Learned estimates of DFT results for possibly hypothetical materials:

AuCuO₂ (space group P2₁/c) was studied in ML-r2SCAN+U, where its shear modulus μ equals 27.9 GPa.

Ir₄AuCa₂Ge₃ (space group P4̄m2) was studied in ML-r²SCAN, where its shear modulus μ equals 43.5 GPa.

ScLi₅SiTe₂ (space group P3̄m1) was studied in ML-r²SCAN, where its shear modulus μ equals 30.2 GPa.

Within ML-r²SCAN, Ag₂Pd₃ (space group R3̄m) is found to have a shear modulus μ of 46.0 GPa.

Within ML-r²SCAN, Ag₆BaGe₂ (space group P4/mmm) is found to have a shear modulus μ of 27.2 GPa.

SrPtGeSi2 (space group I4mm) was studied in ML-r²SCAN, where its shear modulus μ equals 51 GPa.

Cs2NpB2O7 (space group C2/c) was studied in ML-r²SCAN, where its shear modulus μ equals 17.8 GPa.

Al₂CoNb (space group P4/mmm) was studied in ML-r²SCAN, where its shear modulus μ equals 103 GPa.